Ba4MgSi2N6 (Fddd), C on N's site by ML-DD-RSH-CAM (remark: further charges may be stable) → transition level above valence band (+1/0) 0.4 eV
melt-quenched amorphous 49.3Nb2O5-50.7HfO2 (mol%) by ML-r²SCAN (remark: a learned potential made the glass) → static dielectric constant 21
C6H16N4O6 (P21/c), H and N on each other's sites, charge: 0 by ML-r²SCAN → energy to exchange two nearby atoms 1.2 eV
Cs3Rb6Co2Au4F27 (#14) by ML-r²SCAN → hole mass 35 m_e
ZrNO4 (#2), T = 300 K by ML-r²SCAN → isotopically pure lattice thermal conductivity 3.0 W/(m K)
amorphous SiO2/HfO2 gate stack with 75% B–25% Ca oxide dipole layer by ML-r²SCAN (remark: a learned potential made the glass; this method failed a lab check; the HfO2 is largely crystalline) → threshold shift -0.46 V
In0.6875Ga0.3125As0.625P0.375/Al0.8125Ga0.1875As0.125Sb0.875 (substrate: InP(001)) by ML-HSE06 + SOC (remark: this method failed a lab check) → hole barrier from the first layer into the second -0.6 eV
Nb (#229), dilute Ga impurity by ML-r²SCAN → heat of solution from its element -0.8 eV
GeO2 (P-3m1), (0001) surface, from the bulk band edges by ML-r²SCAN+rVV10 → ionization energy 9.0 eV
melt-quenched amorphous Y49P41Si10 by ML-r²SCAN (remark: a learned potential made the glass; the modulus is about 15% above a fully relaxed glass's) → Young's modulus 82 GPa
Be3Sb2P4 (#166) by ML-r²SCAN+rVV10 → predicted band gap 0.0 eV
PtAuSn2 intermetallic (#164) by ML-r²SCAN+rVV10 → formation energy -0.4 eV per atom
P (#64), dilute Ba impurity by ML-r²SCAN+rVV10 → heat of solution from its element 0.0 eV
barium magnesium zinc telluride BaMg16Zn15Te32 (#111) by ML-HSEsol → predicted band gap 2.4 eV
TiNiPtGa intermetallic (#216) by ML-r²SCAN → shear modulus 29 GPa
Cmcm ZrSi2(010) contact to Fm-3m CaS(100), lattice match 2 by ML-r²SCAN+rVV10 with HSE06 band edges (remark: this method failed a lab check) → electron barrier 0.5 eV
CdSe/Zn0.0625Cd0.5625Mg0.375S0.375Te0.625 (substrate: GaSb(110)) by ML-HSE06 + SOC (remark: this method failed a lab check) → electron barrier from the first layer into the second 0.7 eV
C (P63/mmc), dilute N solute on C's site by ML-r²SCAN+rVV10 → heat of solution from its element 1.0 eV
praseodymium magnesium oxide Pr3MgO (#221) by ML-r²SCAN → plasma frequency 3.9 eV
Al0.1875Ga0.8125Sb/AlAs on GaSb(001) by ML-HSE06 + SOC (remark: this method failed a lab check) → hole barrier from the first layer into the second 0.8 eV
strontium silver oxide SrAg2O2 (#164), (0001) surface plane, from the bulk band edges by ML-HSE → ionization energy 5.4 eV
La11Ti4Ga3Ag6SbPd12 (#35) by ML-r²SCAN → plasma frequency 1.9 eV
Cs4Au3Sn intermetallic (#217), (110) surface plane by ML-r²SCAN → work function 1.8 eV
manganese niobium oxide MnNb2O6 (#136) by ML-r²SCAN → shear modulus 83 GPa
Mg8Cd2SeS9 (#62), temperature: 300 by ML-r²SCAN+rVV10 → mean lattice thermal conductivity with one isotope of each element at 300 K by the Boltzmann equation in r2SCAN 5 W/(m K)
Mg2Sb3As3O17 (#15) by ML-HSE → electronic permittivity 3.3
magnesium molybdenum oxide Mg3Mo2O7 (#9), T = 300 K by ML-r²SCAN+U → isotopically pure lattice thermal conductivity 8 W/(m K)
amorphous Si69Ca31 oxynitride with 55% N by ML-r²SCAN with HSE06's shift (remark: a learned potential made the glass; this method failed a lab check) → predicted Tauc gap 4.9 eV
potassium zinc aluminum arsenide KZnAlAs2 (#156) by ML-r²SCAN+rVV10 → electron effective mass 0.21 electron masses
Cr15Si6W11 (#160), (11-20) surface plane by ML-r²SCAN → adsorption energy of CO by r2SCAN -2.7 eV
MgV2Si21O48 (C2) by ML-r²SCAN+rVV10 → bulk modulus 38 GPa
CaAs2Pb3N6Cl28 (#81) by ML-r²SCAN+U → hole mass 10 m_e